# Neural-network predictions for real and hypothetical materials

ML-r2SCAN+rVV10 with HSE06 band edges predicts that Pm-3m YAg(111) on Fm-3m PbSe(111) (remark: this method failed a lab check) has an electron Schottky barrier of -0.4 eV.

ML-r2SCAN+rVV10 with HSE06 band edges gives Fm-3m Al(100) on Pn-3m Cu2O(110) (remark: this method failed a lab check) an electron Schottky barrier of 0.8 eV.

ML-r2SCAN+rVV10 with HSE06 band edges predicts that P63/mmc V2AlC(0001) on P63/m Sr3GaN3(0001) (remark: this method failed a lab check) has an electron Schottky barrier of -0.5 eV.

ML-r2SCAN+rVV10 with HSE06 band edges gives Co$_{2}$FeGa(111) on GeAsSe(001), lattice match 2 (remark: this method failed a lab check) an electron Schottky barrier of 1.3 eV.

ML-r2SCAN+rVV10 with HSE06 band edges predicts that molybdenum disilicide (101) on barium bismuthate (111) (remark: this method failed a lab check) has an electron Schottky barrier of -0.2 eV.

ML-r2SCAN+rVV10 with HSE06 band edges predicts that P-3m1 TiSe2(0001) on R-3m NiBr2(0001) (remark: this method failed a lab check) has an electron Schottky barrier of 1.6 eV.

ML-r2SCAN+rVV10 with HSE06 band edges predicts that Pnma CoB(001) on Fm-3m Cs2SnCl6(110) (remark: this method failed a lab check) has an electron Schottky barrier of 0.4 eV.

ML-r2SCAN+rVV10 with HSE06 band edges gives aluminum(111) on zirconium molybdate (001) (remark: this method failed a lab check) an electron Schottky barrier of 0.4 eV.

ML-r2SCAN+rVV10 with HSE06 band edges gives aluminum(111) on CuPN$_{2}$(101) (remark: this method failed a lab check) an electron Schottky barrier of 1.9 eV.

ML-r2SCAN+rVV10 with HSE06 band edges gives neodymium monotelluride (100) on lithium fluoride (100) (remark: this method failed a lab check; 4f levels left out) an electron Schottky barrier of 4.9 eV.

ML-r2SCAN+rVV10 with HSE06 band edges predicts that TiGa$_{3}$(001) on strontium telluride (100) (remark: this method failed a lab check) has an electron Schottky barrier of 0.7 eV.

ML-r2SCAN+rVV10 with HSE06 band edges predicts that nickel monosilicide (111) on neodymium diselenide (100) (remark: this method failed a lab check; 4f levels left out) has an electron Schottky barrier of -0.1 eV.

ML-r2SCAN+rVV10 with HSE06 band edges gives silicon ditelluride (10$\bar{1}$0) on Y$_{3}$GaO$_{6}$(110) (remark: this method failed a lab check) an electron Schottky barrier of 3.3 eV.

ML-r2SCAN+rVV10 with HSE06 band edges gives Ccce AuSn4(001) on Fd-3m La2Hf2O7(110) (remark: this method failed a lab check) an electron Schottky barrier of 2.3 eV.

ML-r2SCAN+rVV10 with HSE06 band edges predicts that Ag$_{3}$Sn(001) on lanthanum oxyorthosilicate (10$\bar{1}$) (remark: this method failed a lab check) has an electron Schottky barrier of 2.8 eV.

ML-r2SCAN+rVV10 with HSE06 band edges predicts that copper(111) on SrN$_{2}$O$_{6}$(111) (remark: this method failed a lab check) has an electron Schottky barrier of 0.8 eV.

ML-r2SCAN+rVV10 with HSE06 band edges predicts that Fd-3m TiW(110) [bcc (110)] on Pnma SrTiO3(010), fit 4 (remark: this method failed a lab check) has an electron Schottky barrier of 0.2 eV.

ML-r2SCAN+rVV10 with HSE06 band edges predicts that silver(100) on silica(101) [I$\bar{4}$2d] (remark: this method failed a lab check) has an electron Schottky barrier of 3.4 eV.

ML-r2SCAN+rVV10 with HSE06 band edges gives niobium(111) on scandium aluminate (100) (remark: this method failed a lab check) an electron Schottky barrier of 1.9 eV.

ML-r2SCAN+rVV10 with HSE06 band edges gives copper(100) on germanium monosulfide (100) (remark: this method failed a lab check) an electron Schottky barrier of 0.7 eV.

ML-r2SCAN+rVV10 with HSE06 band edges gives CuAl(001) on monoclinic HZO(001) [ferroelectric hafnia (100)] (remark: this method failed a lab check) an electron Schottky barrier of 1.1 eV.

ML-r2SCAN+rVV10 with HSE06 band edges predicts that Fm-3m Ca(110) on P42/mnm MnF2(100) (remark: this method failed a lab check) has an electron Schottky barrier of 1.2 eV.

ML-r2SCAN+rVV10 with HSE06 band edges predicts that silicon ditelluride (10$\bar{1}$0) on barium zinc fluoride (010) (remark: this method failed a lab check) has an electron Schottky barrier of 3.1 eV.

ML-r2SCAN+rVV10 with HSE06 band edges predicts that gold(111) on barium tungstate (101) (remark: this method failed a lab check) has an electron Schottky barrier of 3.7 eV.

ML-r2SCAN+rVV10 with HSE06 band edges predicts that tin(110) on cubic gallium nitride (111)A (remark: this method failed a lab check) has an electron Schottky barrier of 0.8 eV.

ML-r2SCAN+rVV10 with HSE06 band edges gives PtCoO$_{2}$(01$\bar{1}$2) on RbSmO$_{2}$(0001) (remark: this method failed a lab check; 4f levels left out) an electron Schottky barrier of 4.3 eV.

ML-r2SCAN+rVV10 with HSE06 band edges gives titanium nitride (100) on thorium disulfide (100) (remark: this method failed a lab check) an electron Schottky barrier of -0.2 eV.

ML-r2SCAN+rVV10 with HSE06 band edges predicts that CoPt(101) on barium hexafluorotitanate (11$\bar{2}$0) (remark: this method failed a lab check) has an electron Schottky barrier of 0.8 eV.

ML-r2SCAN+rVV10 with HSE06 band edges gives P63/mmc WB2(10-12) on Fd-3m Ge(100), fit 3 (remark: this method failed a lab check) an electron Schottky barrier of 0.6 eV.

ML-r2SCAN+rVV10 with HSE06 band edges predicts that holmium(0001) on NaErS$_{2}$(10$\bar{1}$4) (remark: this method failed a lab check; 4f levels left out) has an electron Schottky barrier of 0.3 eV.

ML-r2SCAN+rVV10 with HSE06 band edges predicts that P213 PtAl(100) on Pmn21 Ag3AsS4(010) (remark: this method failed a lab check) has an electron Schottky barrier of 0.6 eV.

ML-r2SCAN+rVV10 with HSE06 band edges predicts that gold(110) on sodium bromide (100) (remark: this method failed a lab check) has an electron Schottky barrier of 2.5 eV.